All results below come from a machine-learned surrogate that estimates what the named method would give; none is a calculation or measurement. Some random noise has been added.

The bulk-to-interface segregation energy for one Au atom in an interstitial position at the interface of Er3Si5 on Si(110) (remark: an idealized interface), according to estimated r2SCAN, is -3.15 eV.
The table lists the estimated r2SCAN best-site segregation energy for the Ru interstitial located at the Si(001)/amorphous AlO1.29N0.14 boundary (remark: an idealized interface; a learned potential made the glass) as about 0.54 eV.
In estimated r2SCAN, the interfacial segregation energy associated with one Se atom in place of a host Si atom at the interface between Nb3Rh and Si(110) (remark: an idealized interface) is -1.94 eV.
For one Cu atom in an interstitial position at the interface between V and Ge(001) (remark: an idealized interface), the estimated r2SCAN interface segregation energy (referenced to the dopant inside the semiconductor, negative if the best interface site attracts it) is -1.8 eV.
The estimated r2SCAN number for the minimum segregation energy (interface minus semiconductor interior, at the most favourable site) of a single P atom replacing Ge where amorphous HfO2 meets Ge(001) (remark: an idealized interface; a learned potential made the glass) is -1.7 eV.
In the estimated r2SCAN description of one F atom in an interstitial position at the boundary between Si3Ge(001) and a film of amorphous Sc2O3 (remark: an idealized interface; a learned potential made the glass), the segregation energy (negative when the best interface site is more stable than a site inside the semiconductor) is -1.7 eV.
With estimated r2SCAN, the dopant segregation energy (best interface site relative to the semiconductor interior, negative if the interface is preferred) for a substitutional Mg atom at an interface site in the ErSi (CrB type)/Ge(001) stack (remark: an idealized interface) is -1.6 eV.
Property: segregation energy (final minus initial energy as the dopant leaves the semiconductor interior for the best interface site); system: the Zr2Si/Si(111) heterointerface hosting C on the Si sublattice (remark: an idealized interface); estimated r2SCAN value: -1.0 eV.
According to estimated r2SCAN, the segregation energy (dopant energy at the best interface site minus that inside the semiconductor) for Ca5Ge3 on Si(001) with one Au atom in an interstitial position at the interface (remark: an idealized interface) equals -2.7 eV.
The bulk-to-interface segregation energy obtained with estimated r2SCAN for interstitial Na at the interface between amorphous Y2O3 and Si(001) (remark: an idealized interface; a learned potential made the glass) is about -2.18 eV.
The short answer is that the estimated r2SCAN best-site segregation energy for an interface between Y3Si5 and Ge(111) containing Pt at an interstitial site (remark: an idealized interface) is -4.4 eV.
Modelling Mn at an interstitial site sitting between the Fe3Si film and the SiGe(110) surface (remark: an idealized interface) with estimated r2SCAN, one finds that the segregation energy (energy change on moving the dopant from inside the semiconductor to its most stable interface site) is about -3.2 eV.
For a system consisting of a single N interstitial at the boundary between SiGe(110) and a film of IrGe (remark: an idealized interface), the estimated r2SCAN interfacial segregation energy is -1.02 eV.
[estimated r2SCAN] The segregation energy (final minus initial energy as the dopant leaves the semiconductor interior for the best interface site) for As at a site normally held by Si at an interface site in the IrSn2/Si(110) stack (remark: an idealized interface) is -0.6 eV.
The segregation energy per atom (most stable interface position minus a position inside the semiconductor) that estimated r2SCAN assigns to substitutional In on the Si site at the interface of Si(001) with an overlayer of Y2In (remark: an idealized interface) is -1.2 eV.
In this work, the bulk-to-interface segregation energy for the Er5Si3/Si(001) interface with P substituting for Si (remark: an idealized interface) at the estimated r2SCAN level is -1.40 eV.
Estimated r2SCAN puts the bulk-to-interface transfer energy (dopant energy at the best interface site minus that in the semiconductor) for N at a site normally held by Ge at the interface of Ge(111) with an overlayer of Ni2B (remark: an idealized interface) at -1.4 eV.
